Crystal, Functional, Electron barrier [eV]
CuAu(101) on ZnWO4(010) (wolframite structure), ML-r2SCAN+rVV10 with HSE06 band edges, 0.89
Fe(110) on CaO(110) (rock salt structure), ML-r2SCAN+rVV10 with HSE06 band edges, 1.79
Tl(0001) on Sr-ended SrZrO3(101) (orthorhombic perovskite structure), ML-r2SCAN+rVV10 with HSE06 band edges, 2.11
Sb(0001) on CaF2(110) (fluorite structure), ML-r2SCAN+rVV10 with HSE06 band edges, 5.30
K(110) on ZrO2(100) (polar orthorhombic hafnia structure), ML-r2SCAN+rVV10 with HSE06 band edges, 0.63
Cr(110) on MgWO4(−111) (wolframite structure), ML-r2SCAN+rVV10 with HSE06 band edges, 0.73
Ni(111) on LaAlO3(10−10) (rhombohedral perovskite structure), ML-r2SCAN+rVV10 with HSE06 band edges, 2.02
CuZn(110) on BaO(001) (rock salt structure), ML-r2SCAN+rVV10 with HSE06 band edges, 1.61
Ta(110) on KCl(110) (rock salt structure), ML-r2SCAN+rVV10 with HSE06 band edges, 1.69
Ce(001) on CaWO4(112) (scheelite structure), ML-r2SCAN+rVV10 with HSE06 band edges, 0.80
NiAl(110) on Zr-terminated CaZrO3(010) (orthorhombic perovskite structure), ML-r2SCAN+rVV10 with HSE06 band edges, 2.13
Ir(001) on Ga2O3(0001) (corundum structure), ML-r2SCAN+rVV10 with HSE06 band edges, 1.94